Estimated by a model fitted to DFT

[estimated DFT (r2SCAN)] GaN (gallium(III) nitride) [P63mc], diffusion of interstitial Cr, wurtzite, net charge +4: migration barrier = 1.87 eV
[ML-predicted DFT (r2SCAN)] Cu (copper) [Fm-3m], migration of the Hf_Cu–V_Cu pair, fcc: migration barrier = 0.9 eV
[surrogate DFT (r2SCAN)] ZnTe (zinc telluride) [F-43m], diffusion of interstitial Ti, zinc-blende, net charge +4: migration barrier = 1.52 eV
[ML-hybrid DFT (HSE06)] SnO (stannous oxide) [P4/nmm], diffusion of interstitial Pd, tetragonal, net charge 0: migration barrier = 0.62 eV
[surrogate DFT (r2SCAN)] GeO2 [P42/mnm], In migration by the interstitial mechanism, rutile, charge +1: migration barrier = 0.96 eV
[ML-predicted hybrid DFT (HSE06)] ZrSiO4 [I41/amd], C migration by the interstitial mechanism, zircon-type, charge +4: migration barrier = 1.92 eV
[surrogate hybrid DFT (HSE06)] CaF2 (calcium difluoride) [Fm-3m], diffusion of interstitial Cr, fluorite-type, triply positive: migration barrier = 2.37 eV
[ML-DFT (r2SCAN)] Cu2O (dicopper oxide) [Pn-3m], diffusion of interstitial Y, cuprite, singly positive: migration barrier = 0.42 eV
[ML-DFT (r2SCAN)] Al2O3 (aluminium oxide) [R-3c], diffusion of interstitial Fe, corundum, net charge 0: migration barrier = 2 eV
[ML-predicted hybrid DFT (HSE06)] ZrO2 (zirconium oxide) [P42/nmc], diffusion of interstitial S, tetragonal, doubly positive: migration barrier = 1.4 eV
[ML-predicted hybrid DFT (HSE06)] Ga2O3 [C2/m], W migration by the interstitial mechanism, β-phase, charge +3: migration barrier = 1.5 eV
[surrogate DFT (r2SCAN)] InP (indium(III) phosphide) [F-43m], diffusion of interstitial Zr, zinc-blende, net charge 0: migration barrier = 1.39 eV
[estimated DFT (r2SCAN)] YOF [R-3m], Zr migration by the interstitial mechanism, rhombohedral, charge +1: migration barrier = 1.84 eV
[ML-predicted DFT (r2SCAN)] Si2N2O (disilicon dinitride oxide) [Cmc21], diffusion of interstitial Zn, orthorhombic, singly positive: migration barrier = 0.44 eV
[estimated DFT (r2SCAN)] SiC (carborundum) [P63mc], diffusion of interstitial He, 4H, doubly positive: migration barrier = 2.14 eV
[ML-predicted DFT (r2SCAN)] Pt (platinum) [Fm-3m], migration of the Nb_Pt–V_Pt pair, fcc: migration barrier = 1.32 eV
[surrogate DFT (r2SCAN)] WSe2 [P63/mmc], As migration by the interstitial mechanism, bulk 2H, charge +1: migration barrier = 0.87 eV
[ML-estimated hybrid DFT (HSE06)] TiO2 (titania) [I41/amd], migration of the Zn_Ti–V_Ti pair, anatase, net charge -6: migration barrier = 2.08 eV
[ML-predicted DFT (r2SCAN)] Al (aluminium) [Fm-3m], migration of the Ga_Al–V_Al pair, fcc: migration barrier = 0.77 eV
[surrogate hybrid DFT (HSE06)] BN (boron nitride) [F-43m], diffusion of interstitial Co, zinc-blende, singly positive: migration barrier = 1.45 eV
[ML-estimated DFT (r2SCAN)] W (wolfram) [Im-3m], migration of the C_W–V_W pair, bcc: migration barrier = 1.98 eV
[ML-predicted DFT (r2SCAN)] TiSi2 [Fddd], F migration by the interstitial mechanism, C54: migration barrier = 0.83 eV
[surrogate DFT (r2SCAN)] C (carbon) [Fd-3m], diffusion of interstitial O, diamond-cubic, doubly positive: migration barrier = 3.94 eV
[ML-estimated DFT (r2SCAN)] AlAs (aluminium arsenide) [F-43m], diffusion of interstitial Ca, zinc-blende, doubly positive: migration barrier = 1.53 eV
[ML-predicted hybrid DFT (HSE06)] GaSb (gallium(III) antimonide) [F-43m], diffusion of interstitial Re, zinc-blende, net charge 0: migration barrier = 0.8 eV
[estimated hybrid DFT (HSE06)] GeSi [F-43m], diffusion of interstitial Mn, ordered zinc-blende, singly negative: migration barrier = 0.74 eV
[ML-estimated DFT (r2SCAN)] CdTe (cadmium(II) telluride) [F-43m], diffusion of interstitial Cr, zinc-blende, triply positive: migration barrier = 0.98 eV
[ML-DFT (r2SCAN)] GaAs [F-43m], Sc migration by the interstitial mechanism, zinc-blende, charge +3: migration barrier = 1.44 eV
[estimated DFT (r2SCAN)] La2O3 (lanthanum(III) oxide) [P-3m1], diffusion of interstitial Ta, hexagonal, net charge +5: migration barrier = 2.27 eV
[ML-predicted DFT (r2SCAN)] SiO2 (silicon dioxide) [P3221], migration of the Se_O–V_O pair, α-quartz, doubly positive: migration barrier = 3.94 eV
[ML-DFT (r2SCAN)] ZnSe (zinc(II) selenide) [F-43m], migration of the La_Zn–V_Zn pair, zinc-blende, singly negative: migration barrier = 1.81 eV
[ML-estimated DFT (r2SCAN)] BAs (boron monoarsenide) [F-43m], migration of the La_B–V_B pair, zinc-blende, triply negative: migration barrier = 3.94 eV